Note: every value here is a machine-learned estimate of the named method's result; none was calculated or measured. Some random noise has been added.

This section concerns As on the N site complexed with a B vacancy in c-boron nitride, whose pairing energy (neutral pair from neutral constituents, positive if bound) in estimated HSE06 is about 6.78 eV.
In estimated HSE06, the Eb (neutral defects, positive means attraction) associated with interstitial H next to interstitial Li in cubic BAs (F-43m) is 0.77 eV.
With estimated HSE06, the binding energy (positive if they attract) (between neutral defects) for the H-Sc pair (H_i–Sc_i) in baddeleyite (ZrO2) is 0.5 eV.
Next is the Sc_i–Au_i complex in zinc blende InP, where estimated HSE06 puts the E_bind (> 0 is attractive) for neutral pair from neutral constituents at about 0.8 eV.
